These calculated values have been blurred a little, so none is exact

Ge_i carrying total charge +2 in SiC (P63mc) (4H) was studied in approximate HSE06, where its energy barrier for diffusion (excluding formation) (within the (0 0 1) plane) equals 2.44 eV. Al on the Zn sublattice adjacent to one N atom in place of a host O atom in wurtzite ZnO was studied in approximate HSE06, where its binding energy (positive if they attract) (Fermi level at the conduction band's bottom) equals 0.72 eV. A complex of the N vacancy and a Si vacancy in Si2N2O (Cmc21) was studied in approximate HSE06 (remark: v_N–v_Si can rearrange into a lower defect; v_N can rearrange into a lower defect; a lower state of v_Si(+1) may be missing; v_Si can rearrange into a lower defect), where its binding energy for v_N(+1) + v_Si(+1) → v_N–v_Si(+2) equals 1.8 eV. A vacancy left by a missing N atom and the Ca-on-Ga substitution side by side in wurtzite GaN was studied in approximate HSE06, where its binding energy (positive if they attract) (Fermi level at the valence band's top) equals 1.76 eV. Within approximate HSE06, C substituting for O paired with Ta in place of one Hf atom in o-HfO2 (Pca21) is found to have a pair binding energy at total charge +3 of 0.28 eV. Within approximate HSE06, a single Ga atom replacing Al immediately neighbouring Si at a site normally held by Al in w-AlN is found to have a +1/-1 level relative to the VBM of 5.31 eV. Within approximate r2SCAN, the H interstitial, q = -1 in HfZrO4 (Pc) (ordered ferroelectric) is found to have a migration barrier (along [0 0 1]) of 0.64 eV. Within approximate HSE06, a complex of substitutional As on the B sublattice and Si in place of one B atom in cubic BAs (F-43m) is found to have a position of the +3/+2 level above the VBM of 0.43 eV. The nearest-neighbour configuration of a single Cu atom replacing Ga and C substituting for As in zinc-blende GaAs was studied in approximate HSE06, where its binding energy of the complex formed via C_As(-1) + Cu_Ga(0) → C_As–Cu_Ga(-1) equals -0.43 eV. Ru substituting Cu and migrating via a Cu vacancy in Cu (fcc) was studied in approximate r2SCAN, where its migration barrier (in all three dimensions) equals 1.2 eV. An Y_Zr substitution beside aluminum replacing a zirconium atom in monoclinic ZrO2 was studied in approximate HSE06 (remark: the host may rearrange around Al_Zr–Y_Zr(0); the host may rearrange around Al_Zr(+1); the host may rearrange around Y_Zr(+1)), where its pair binding energy for a Fermi level at the host's own trapped hole's level equals 1.12 eV. Within approximate r2SCAN, As(i) [+3] in zircon, ZrSiO4 is found to have a migration barrier (along [0 0 1]) of 1.38 eV.